trigonal Ag2BaS2 (10-11)/zircon-type hafnium silicate (101)
functional: ML-r²SCAN+rVV10 with HSE06 band edges
valence offset (film less substrate): 2.43 eV